ML estimates for known or invented materials:

Within ML-r²SCAN, Sc3AgC (P32, #145) is found to have a ΔEf of -0.42 eV atom⁻¹.
Within ML-r²SCAN+rVV10, phosphorus tin zinc oxide glass (P0.64Sn0.23Zn0.13O2.19) (remark: a learned potential made the glass) is found to have an energy of formation ΔEf of -2.16 eV atom⁻¹.
Within ML-r²SCAN+rVV10, BiNS3 (P21/m) is found to have an electron band mass of 0.49 m_e.
Within ML-r²SCAN with HSE06's shift, amorphous Ta47Se53 (remark: a learned potential made the glass; this method failed a lab check) is found to have a predicted Tauc gap of 2.29 eV.
Li24Nb7WO28 (P1, #1) was studied in ML-r²SCAN (remark: without LO-TO splitting), where its highest-frequency Γ mode without LO–TO splitting equals 780 cm-1.
Within ML-r²SCAN with HSE06 band edges, a cerium-on-strontium substitution (Ce_Sr) in SrTeON2 (P1, #1) (remark: further charges may be stable) is found to have a (1+/0) donor level above the valence band of 2.18 eV.
Within ML-r²SCAN+rVV10 with HSE06 band edges, a film of Ti (0001) on AgCu2PS4 (110) (remark: this method failed a lab check) is found to have a Schottky barrier height for electrons of 1.67 eV.
Cmcm ZrSi2(001) on R-3c La5Br9(01-12) was studied in ML-r²SCAN+rVV10 with HSE06 band edges (remark: this method failed a lab check), where its Schottky barrier height for electrons equals 0.64 eV.
Within ML-r²SCAN+rVV10, Rh (111) on top of SrSnO3 (001) (orthorhombic perovskite structure) (remark: this method failed a lab check) is found to have a work of separation of 1.92 J/m2.
Hf3Bi (Pm-3n, #223) was studied in ML-PBEsol, where its B0 equals 116 GPa.
Within ML-r²SCAN, Ba3Cr2O8 (R-3m, #166) is found to have an average linear thermal expansivity at room temperature of 15.0 ppm/°C.
Within an ML model of a learned potential, Te-As-S glass (19 at.% As and 8 at.% S, balance Te) is found to have a ρ of 5.46 g cm⁻³.
Within ML-r²SCAN+rVV10 with HSE06 band edges, a nitrogen-on-sulfur substitution (N_S) in Mg3HgS4 (P-43m, #215) (in the growth that favours it most) (remark: further charges may be stable) is found to have an energy of defect formation with the Fermi level at the gap centre of 3.73 eV.
Within ML-DD-RSH-CAM, a phosphorus monovacancy (V_P) in Ba3AlP3 (P31c, #159) (remark: further charges may be stable) is found to have a (1+/0) donor level above the valence band of 1.45 eV.
Within ML-HSE06, C2H5CdN3O5S (P-1, #2) is found to have a predicted bandgap energy of 6.18 eV.
Within ML-r²SCAN+rVV10, Mo (110) on top of OsB2 (110) (ruthenium diboride structure) (remark: this method failed a lab check) is found to have a work of separation of 5.01 J/m2.